ML estimates for materials that may not exist (not simulated directly).

Mn8Ge4O25 [P3m1]; ML-r2SCAN+U and HSE06; electronic permittivity 5.35
Cu3TaOSe3 [R3m]; ML-HSE06; electronic permittivity 5.76
cubic KLaAlNbO₆ [F4̄3m, #216]; ML-HSE06; electronic permittivity 4.36
cubic Fr₃BiO₃ [P2₁3, #198]; ML-r2SCAN and r2SCAN+rVV10; electronic permittivity 3.51
Cd5Fe6O14 [Cmc21]; ML-r2SCAN; electronic permittivity 5.04
monoclinic H₁₉C₁₄NO₂ [P2₁, #4]; ML-HSE06; electronic permittivity 2.58
rhombohedral CdIn₄Sb₄Se [R3m, #160]; ML-r2SCAN; electronic permittivity by r2SCAN 13.5
K2HfTeSe2 [Cmcm]; ML-r2SCAN; electronic permittivity by r2SCAN 5.03
cubic Ag₃VSe₄ [P4̄3m, #215]; ML-r2SCAN; electronic permittivity by r2SCAN 6.01
monoclinic zinc orthovanadate [P2₁/c, #14]; ML-HSE06; electronic permittivity 3.79
hexagonal ordered Ba₀.₅Sr₀.₅ThCrN₄ [P6₃mc, #186]; ML-r2SCAN and PBEsol+U; electronic permittivity 7.87
triclinic Ag₃Mn(PO₄)₂ [P1̄, #2]; ML-r2SCAN+U and HSE06; electronic permittivity 3.80
RbTl2InCl6 [R-3]; ML-r2SCAN and r2SCAN+rVV10; electronic permittivity 3.16
cubic BeSe₂ [Pa3̄, #205]; ML-HSE06; electronic permittivity 8.9
SrCa3V8O24 [Cc]; ML-HSE06; electronic permittivity 3.44
tetragonal Li₂MoSe₄ [I4̄2m, #121]; ML-HSE06; electronic permittivity 5.55